Machine-learning estimates, not calculations

We ran ML-estimated HSE06 on an interstitial N atom and the Cd-on-Mg substitution on neighbouring sites in rock-salt MgO and found that its binding energy (positive if they attract) (Cd_Mg(0) + N_i(-1) → Cd_Mg–N_i(-1)) is 0.19 eV. We ran estimated r2SCAN on Bi(i) [+1] in Al2O3 (θ-phase) and found that its migration barrier is 0.61 eV. We ran ML-HSE06 on substitutional iron on the hafnium sublattice paired with a Zr_Hf substitution in monoclinic HfO2 [P21/c] (remark: shallow levels aren't counted) and found that its energy of the -1/-2 transition above the valence band top is 3.38 eV. When Ga in place of one Al atom paired with a Fe atom at an interstitial site in wurtzite AlN is calculated with ML-predicted HSE06, the binding energy (positive if they attract) (Ga_Al(0) + Fe_i(+2) → Ga_Al–Fe_i(+2)) is 0.08 eV. We ran ML-estimated HSE06 on a nearest-neighbor pair of interstitial N and interstitial Cr in rutile GeO2 and found that its binding energy (positive if they attract) (between neutral defects) is 2.48 eV. We ran surrogate HSE06 on one Sn atom in place of a host Ga atom with the Y_Ga substitutional defect as its nearest neighbour in wurtzite GaN and found that its binding energy (positive if they attract) (Fermi level at mid-gap) is -0.03 eV. We ran surrogate HSE06 hybrid DFT on interstitial O next to interstitial vanadium (V, which isn't a vacancy) in diamond cubic Si [Fd-3m] and found that its binding energy (positive if they attract) (between neutral defects) is 0.66 eV. We ran estimated HSE06 on a complex of B replacing a C atom and a Cl_C substitution in 3C-SiC [F-43m] and found that its binding energy when E_F lies at the valence band's top is 0.65 eV. We ran surrogate HSE06 on a missing Si atom next to a N atom at an interstitial site in α-quartz SiO2 (remark: shallow levels aren't counted) and found that its position of the +1/0 level above the VBM is 2.67 eV. We ran ML-estimated HSE06 on the As_Hf-Ti_Zr pair in HfZrO4 [Pc] (an ordered alloy) and found that its binding energy (positive if they attract) (As_Hf(-1) + Ti_Zr(0) → As_Hf–Ti_Zr(-1)) is 0.24 eV. We ran estimated HSE06 on a single Mg atom replacing B next to the Cu_i defect in c-BN and found that its fixed-charge binding energy for Mg_B(-1) + Cu_i(+1) → Mg_B–Cu_i(0) is 1.47 eV. We ran estimated HSE06 on W on Ga's site next to a vacancy of P in cubic GaP (remark: shallow levels aren't counted) and found that its 0/-1 level relative to the VBM is 1.26 eV. When a complex of Ti on the Si sublattice and Mn at a site normally held by Si at nearest-neighbour separation in beta-Si3N4 [P63/m] is calculated with surrogate HSE06, the binding energy when E_F lies at mid-gap is 0.34 eV. We ran estimated HSE06 on O at an interstitial site next to a single Mn atom replacing Y in bixbyite Y2O3 (remark: shallow levels aren't counted) and found that its +2/+1 thermodynamic level (from VBM) is 0.72 eV. When C(O) diffusing via V(O) in the 0 charge state in bixbyite In2O3 is calculated with estimated r2SCAN, the activation energy for migration is 2.11 eV. We ran ML-HSE06 on a nearest-neighbor pair of Zr at a Ga site and P on the Ga site in zinc-blende GaAs (remark: shallow levels aren't counted) and found that its energy of the +3/+1 transition above the valence band top is 0.45 eV. We ran ML-estimated HSE06 on the Fe_Zr-Re_Zr complex in monoclinic ZrO2 [P21/c] and found that its E_B (neutral) is 2.87 eV. When P in place of one Hf atom beside substitutional Mo on the Si sublattice in hafnon (HfSiO4) is calculated with ML-estimated HSE06 (remark: shallow levels aren't counted), the ε(-1/-3) − E_V is 5.68 eV. When vacancy-assisted Be on Ti sites (with V_Ti), q = -6 in TiO2 (anatase) is calculated with surrogate HSE06, the diffusion barrier is 1.93 eV. We ran ML-estimated HSE06 on a complex of Al in place of one Ga atom and a P_Ga substitution in β-Ga2O3 and found that its binding energy (Fermi level at mid-gap) is 0.03 eV. When a complex of zinc replacing an oxygen atom and a sodium atom at an interstitial site in crystalline InGaZnO4, with Ga and Zn ordered in rows is calculated with ML-predicted HSE06 (remark: shallow levels aren't counted), the position of the +5/+3 level above the VBM is 0.91 eV. When In replacing a Zn atom next to Zn at an O site in B4 ZnO is calculated with surrogate HSE06 (remark: shallow levels aren't counted), the +3/+2 thermodynamic level (from VBM) is 1.26 eV. We ran ML-predicted HSE06 on interstitial Co next to interstitial Na in sphalerite (ZnS) and found that its pair binding energy at total charge +1 is 0.14 eV.